These calculated values have been blurred a little, so none is exact

| formula | space group | case | functional | remark | result |
|---|---|---|---|---|---|
| alpha-GaN | - | Sn on Ga's site next to Zn on Ga's site | approximate HSE06 | - | fixed-charge binding energy (q = 0) 0.74 eV |
| polar orthorhombic HfO2 | - | nearest-neighbour pair of the N_O substitutional defect and substitutional F on the O site | approximate HSE06 | - | fixed-charge binding energy (q = +2) -0.12 eV |
| Si-I | - | Se_Si substitution next to a vacancy on the Si site | approximate HSE06 | - | binding energy (positive if they attract) (between neutral defects) 3.09 eV |
| monoclinic ZrO2 | P21/c | Sr on Zr's site next to Sr on Zr's site | approximate HSE06 | the host may rearrange around Sr_Zr–Sr_Zr(-2) | -2/-4 thermodynamic level (from VBM) 1.99 eV |
| corundum (Al2O3) | - | N on O's site next to a vacancy of O | approximate HSE06 | - | CBM-referenced depth of ε(+2/+1) 6.26 eV |